Calculated results with some random noise added

Task: estimate the approximate HSE06 result for Be on Si's site next to interstitial H in 4H-SiC (space group P63mc).
Answer: binding energy of the complex (Fermi energy at mid-gap, positive means attraction) 3.02 eV

Task: estimate the approximate HSE06 result for the H_i–Ti_Hf center in hafnon (hafnium silicate).
Answer: binding energy of the complex (Ti_Hf^× + H_i^• -> (Ti_Hf–H_i)^•, positive means attraction) 0.5 eV

Q: What does approximate HSE06 give for the O_i–Ge_Y center in C-type yttrium oxide?
A: The binding energy of the complex (Ge_Y^• + O_i^• -> (Ge_Y–O_i)^••, positive means attraction) is 0.27 eV.

Task: estimate the approximate HSE06 result for B on Al's site next to Mg on Al's site in wurtzite AlN (space group P63mc).
Answer: binding energy of the complex (B_Al^• + Mg_Al^× -> (B_Al–Mg_Al)^•, positive means attraction) 0.37 eV

Q: What does approximate HSE06 give for the Sn_Si–Mg_Si center in quartz (silica) (space group P3221) (remark: the host may rearrange around Mg_Si–Sn_Si(0))?
A: The (0/-1) CTL above the VBM is 3.17 eV.

Q: What does approximate HSE06 give for the Y_Hf–Ta_Hf center in monoclinic hafnium oxide (space group P21/c)?
A: The binding energy of the complex (Ta_Hf^× + Y_Hf′ -> (Ta_Hf–Y_Hf)′, positive means attraction) is -0.13 eV.

Q: What does approximate HSE06 give for Ti_Hf in ordered Hf0.5Zr0.5O2 (space group Pc) (chemically ordered alloy)?
A: The (0/-1) CTL above the VBM is 3.08 eV.

Task: estimate the approximate HSE06 result for the O_i–Al_Si center in β-silicon nitride.
Answer: binding energy of the complex (Al_Si′ + O_i^× -> (Al_Si–O_i)′, positive means attraction) 0.39 eV

Task: estimate the approximate HSE06 result for Si on Sb's site next to Te on Sb's site in zinc-blende GaSb (space group F-43m).
Answer: binding energy of the complex (Fermi energy at mid-gap, positive means attraction) 0.2 eV

Q: What does approximate HSE06 give for the Li_i–Zn_Ga center in beta-gallium oxide (space group C2/m)?
A: The binding energy of the complex (neutral defects, positive means attraction) is 4.01 eV.

Task: estimate the approximate r2SCAN result for interstitial zinc diffusion in tetragonal zirconia (q=+2) (remark: r2SCAN's barrier changed by +0.35 eV from the smaller supercell to the larger, so it may not be converged in the cell's size; With this defect the whole of the smaller supercell can distort from the tetragonal structure, and fall in r2SCAN by 0.3 eV; The lowest form's or the saddle's largest moves, in the smaller cell and then in HSE06, add up to over 0.8 Å, so HSE06's value is less sure).
Answer: ΔEm for 3D migration 2.51 eV

Task: estimate the approximate HSE06 result for the Sn_Ga–As_Ga center in gallium arsenide.
Answer: (+1/0) CTL above the VBM 0.88 eV

Q: What does approximate HSE06 give for the C_Si–Au_Si center in silicon?
A: The (+1/0) CTL above the VBM is 0.42 eV.

Q: What does approximate HSE06 give for the P_S–P_S center in 2H-molybdenum disulfide (remark: P_S–P_S(0) has its parts in two layers)?
A: The binding energy of the complex (Fermi energy at the valence band edge, positive means attraction) is 0.6 eV.

Q: What does approximate HSE06 give for the V_S–Cl_S center in zinc blende ZnS (space group F-43m) (remark: the host may rearrange around Cl_S–v_S(0); the host may rearrange around Cl_S–v_S(-1))?
A: The (0/-1) CTL above the VBM is 2.78 eV.

Q: What does approximate HSE06 give for the V_N–O_N center in gallium nitride?
A: The (+2/+1) CTL above the VBM is 2.29 eV.